Surrogate-model predictions

| compound | space group | system | method | result |
|---|---|---|---|---|
| monoclinic HfO2 | - | complex of an As atom occupying an O site and a Nb_Hf substitution | surrogate HSE06 | binding energy (positive if they attract) (Fermi level at the conduction band's bottom) 0.32 eV |
| bixbyite In2O3 | - | Ca in place of one In atom paired with Si at an In site | ML-predicted HSE06 | binding energy (positive if they attract) (Ca_In(0) + Si_In(+1) → Ca_In–Si_In(+1)) 0.76 eV |
| diamond cubic Si | Fd-3m | Ag_Si-Zn_Si pair | surrogate HSE06 | fixed-charge binding energy (q = -1) 1.69 eV |
| InGaZnO4 | P2/m | Ta on Ga's site next to Zr on Zn's site, an ordered alloy | surrogate HSE06 | Fermi-level-dependent binding energy at the conduction band's bottom -0.65 eV |
| ZB GaAs | - | La at a Ga site next to substitutional Ta on the Ga sublattice | estimated HSE06 | fixed-charge binding energy (q = +1) 0.12 eV |
| monoclinic Ga2O3 | - | hafnium atom occupying a gallium site paired with hafnium substituting for gallium | surrogate HSE06 | E_B (neutral) -0.32 eV |
| beta-Si3N4 | P63/m | Si on the N sublattice and Fe at a site normally held by Si on neighbouring sites | ML-HSE06 | binding energy for Fe_Si(-1) + Si_N(0) → Fe_Si–Si_N(-1) 2.61 eV |
| 4H-SiC | - | first-neighbour pair formed by one Cu atom in an interstitial position and an extra C atom between lattice sites | ML-predicted HSE06 | pair binding energy at total charge -1 2.56 eV |
| theta-Al2O3 | - | Mo_Al substitution next to a titanium atom occupying an aluminum site | ML-estimated HSE06 | charge-conserving binding energy for Mo_Al(+3) + Ti_Al(+1) → Mo_Al–Ti_Al(+4) -1.53 eV |
| bulk 2H-WSe2 | - | nearest-neighbour configuration of Re occupying one W site and a single Ni interstitial | ML-HSE06 | equilibrium binding energy at the conduction band's bottom 0.19 eV |
| HfZrO4 | Pc | Y substituting for Zr paired with the Sc_Zr substitutional defect at nearest-neighbour distance, an ordered alloy | ML-HSE06 | reaction energy gain for Sc_Zr(+1) + Y_Zr(0) → Sc_Zr–Y_Zr(+1) 0.96 eV |
| molybdenite (MoS2) | P63/mmc | Mo on S's site next to Sr on Mo's site | ML-estimated HSE06 | pair binding energy at total charge 0 1.01 eV |
| wurtzite AlN | - | Mn on Al's site next to interstitial H | ML-HSE06 | binding energy evaluated at the valence band's top -1.01 eV |
| zinc-blende SiGe | - | Pt_Ge-H_i pair, an ordered alloy | surrogate HSE06 | binding energy evaluated at mid-gap 1.05 eV |
| CuAu-I ordered InGaAs2 | P-4m2 | single Sb atom replacing Ga next to Si on the Ga sublattice, an ordered alloy | ML-estimated HSE06 | binding energy (positive if they attract) (Sb_Ga(+2) + Si_Ga(+1) + 2 e⁻ → Sb_Ga–Si_Ga(+1)) -0.43 eV |
| rutile SnO2 | - | P-on-Sn substitution immediately neighbouring the V_O defect | surrogate HSE06 | binding energy of the pair in charge state +1 0.36 eV |
| α-quartz SiO2 | - | silicon vacancy beside a Ca_Si substitution | ML-HSE06 | binding energy (positive if they attract) (Ca_Si(-2) + v_Si(-2) → Ca_Si–v_Si(-4)) -0.28 eV |
| zinc-blende GaSb | - | single Ga atom replacing Sb with Lu occupying one Ga site as its nearest neighbour | ML-predicted HSE06 | fixed-charge binding energy (q = 0) 0.39 eV |
| wurtzite ZnO | - | Al replacing a Zn atom paired with Hf replacing a Zn atom | ML-predicted HSE06 | binding energy at E_F = the valence band's top -0.87 eV |
| ZnTe | F-43m | extra Te atom between lattice sites paired with substitutional Fe on the Zn site at nearest-neighbour distance | surrogate HSE06 | binding energy (Fermi level at the valence band's top) 0.33 eV |
| wurtzite GaN | - | substitutional Mn on the Ga sublattice next to substitutional Y on the Ga sublattice | estimated HSE06 | binding energy (positive if they attract) (Fermi level at the conduction band's bottom) 0.08 eV |
| zinc-blende CdTe | - | complex of an Al_Cd substitution and C replacing a Te atom | estimated HSE06 | binding energy of the complex formed via Al_Cd(+1) + C_Te(-2) → Al_Cd–C_Te(-1) 0.8 eV |
| wurtzite BeO | P63mc | nearest-neighbour pair of one Hf atom in place of a host Be atom and the Sc_Be substitutional defect | ML-HSE06 | binding energy (positive if they attract) (Hf_Be(0) + Sc_Be(-1) → Hf_Be–Sc_Be(-1)) 2.26 eV |
| MgO | Fm-3m | nearest-neighbour configuration of Ca at a site normally held by Mg and the Na_i defect | ML-predicted HSE06 | binding energy (attraction positive) for Ca_Mg(0) + Na_i(+1) → Ca_Mg–Na_i(+1) -0.01 eV |
| zinc-blende InP | F-43m | B_In substitutional defect and the Mg_In substitutional defect side by side | ML-predicted HSE06 | defect-pair binding energy for B_In(0) + Mg_In(-1) → B_In–Mg_In(-1) 0.02 eV |
| cubic diamond (C) | - | Al at a C site next to substitutional Cl on the C sublattice | ML-estimated HSE06 | charge-conserving binding energy for Al_C(-1) + Cl_C(+3) → Al_C–Cl_C(+2) 4.16 eV |
| rhombohedral LaAlO3 | - | Li at a site normally held by La and K occupying one Al site on neighbouring sites | ML-predicted HSE06 | pair binding energy at total charge +1 2.5 eV |
| hafnon, HfSiO4 | - | Mo_Hf substitutional defect immediately neighbouring Ti substituting for Hf | surrogate HSE06 | binding energy (positive if they attract) (Mo_Hf(0) + Ti_Hf(-1) → Mo_Hf–Ti_Hf(-1)) 0.11 eV |
| orthorhombic Si2N2O | - | B on Si's site next to interstitial Ni | ML-estimated HSE06 | energy released by the reaction B_Si(-1) + Ni_i(0) → B_Si–Ni_i(-1) 0.33 eV |
| h-BN | - | one Na atom in an interstitial position with the W_B substitutional defect as its nearest neighbour | ML-estimated HSE06 | charge-conserving binding energy for W_B(-1) + Na_i(0) → W_B–Na_i(-1) 2.41 eV |
| tetragonal SrTiO3 | - | Fe_Ti substitutional defect paired with one S atom in place of a host O atom at nearest-neighbour distance | estimated HSE06 | Fermi-level-dependent binding energy at the conduction band's bottom 0.3 eV |
| 2H-WS2 | P63/mmc | substitutional Se on the S site with the Se-on-S substitution as its nearest neighbour | ML-predicted HSE06 | binding energy associated with Se_S(0) + Se_S(0) → Se_S–Se_S(0) -0.1 eV |